Machine-learning estimates, not calculations

compound, space group, case, method, result
4H-CSi, "P6₃mc, #186", Sc dopant on a Si site paired with a Sn dopant on a C site (ScSi–SnC), ML-HSE06, binding energy (positive if they attract) (Sc_Si(0) + Sn_C(+1) → Sc_Si–Sn_C(+1)) 1.41 eV
β-Si3N4, P63/m, Ca on Si's site next to Zn on Si's site, ML-predicted HSE06, binding energy (positive if they attract) (Ca_Si(0) + Zn_Si(-1) → Ca_Si–Zn_Si(-1)) 0.94 eV
rutile SnO2, P42/mnm, Li on Sn's site next to N on O's site, estimated HSE06, binding energy (positive if they attract) (between neutral defects) 3.01 eV
wurtzite GaN, "P6₃mc, #186", Be at an interstitial site paired with Ni at an interstitial site (Beᵢ–Niᵢ), surrogate HSE06, binding energy (positive if they attract) (Fermi level at the valence band's top) -1.69 eV
C, Fd-3m, Al on C's site next to Au on C's site, surrogate HSE06, binding energy (positive if they attract) (Al_C(-1) + Au_C(-1) → Al_C–Au_C(-2)) 1.5 eV
beta-Ga₂O₃, "C2/m, #12", As dopant on an O site paired with a Mo dopant on a Ga site (AsO–MoGa), ML-predicted HSE06, binding energy (positive if they attract) (As_O(+4) + Mo_Ga(+3) → As_O–Mo_Ga(+7)) -2.53 eV
cubic Y2O3, Ia-3, Li on Y's site next to interstitial Be, surrogate HSE06, binding energy (positive if they attract) (between neutral defects) 8.51 eV
zincblende AsGa, "F4̄3m, #216", Fe dopant on a Ga site paired with Cl at an interstitial site (Fe(Ga)–Clᵢ), surrogate HSE06, binding energy (positive if they attract) (Fe_Ga(0) + Cl_i(+1) → Fe_Ga–Cl_i(+1)) 0.45 eV